# Surrogate-model predictions for materials that may not exist (not simulated directly)

We ran ML-r2SCAN on amorphous SiO2/HfO2 with an oxide layer of 50% Dy and 50% V (remark: a learned potential made the glass; this method failed a lab check; the HfO2 is largely crystalline) and found that its gate threshold voltage shift is -0.22 V.
When an amorphous SiO$_2$/HfO$_2$ stack with an oxide layer whose cations are 75% gallium and 25% vanadium is calculated with ML-r2SCAN (remark: a learned potential made the glass; this method failed a lab check; the HfO2 is largely crystalline), the gate threshold voltage shift is 0.08 V.
We ran ML-r2SCAN on an amorphous SiO$_2$/HfO$_2$ stack with an oxide layer whose cations are 50% aluminum and 50% germanium (remark: a learned potential made the glass; this method failed a lab check; the HfO2 is largely crystalline) and found that its gate threshold voltage shift is 0.12 V.
We ran ML-r2SCAN on amorphous SiO$_2$/HfO$_2$ with a mixed-oxide dipole layer (50% Sn, 50% Ti, 10.9×10¹⁴ cations/cm²) (remark: a learned potential made the glass; this method failed a lab check; the HfO2 is largely crystalline) and found that its gate threshold voltage shift is -0.12 V.
When an amorphous SiO$_2$/HfO$_2$ stack with an oxide layer whose cations are 75% niobium and 25% holmium is calculated with ML-r2SCAN (remark: a learned potential made the glass; this method failed a lab check; the HfO2 is largely crystalline), the gate threshold voltage shift is -0.15 V.
We ran ML-r2SCAN on an amorphous SiO$_2$/HfO$_2$ stack with an oxide layer whose cations are 75% zirconium and 25% gallium (remark: a learned potential made the glass; this method failed a lab check; the HfO2 is largely crystalline) and found that its gate threshold voltage shift is -0.05 V.
We ran ML-r2SCAN on an amorphous SiO$_2$/HfO$_2$ stack with an oxide layer whose cations are 75% gadolinium and 25% barium (remark: a learned potential made the glass; this method failed a lab check; the HfO2 is largely crystalline) and found that its gate threshold voltage shift is -0.75 V.
When amorphous SiO2/HfO2 with an oxide layer of 75% Li and 25% Tl is calculated with ML-r2SCAN (remark: a learned potential made the glass; this method failed a lab check; the HfO2 is largely crystalline), the gate threshold voltage shift is -1.04 V.
When an amorphous SiO$_2$/HfO$_2$ stack with an oxide layer whose cations are 75% niobium and 25% germanium is calculated with ML-r2SCAN (remark: a learned potential made the glass; this method failed a lab check; the HfO2 is largely crystalline), the gate threshold voltage shift is -0.19 V.
We ran ML-r2SCAN on an amorphous SiO$_2$/HfO$_2$ stack with an oxide layer whose cations are 75% molybdenum and 25% praseodymium (remark: a learned potential made the glass; this method failed a lab check; the HfO2 is largely crystalline) and found that its gate threshold voltage shift is -0.36 V.
We ran ML-r2SCAN on an amorphous SiO$_2$/HfO$_2$ stack with an oxide layer whose cations are 75% protactinium and 25% boron (remark: a learned potential made the glass; this method failed a lab check; the HfO2 is largely crystalline) and found that its gate threshold voltage shift is -0.23 V.
We ran ML-r2SCAN on an amorphous SiO$_2$/HfO$_2$ stack with an oxide layer whose cations are 75% cesium and 25% sodium (remark: a learned potential made the glass; this method failed a lab check; the HfO2 is largely crystalline) and found that its gate threshold voltage shift is -2.17 V.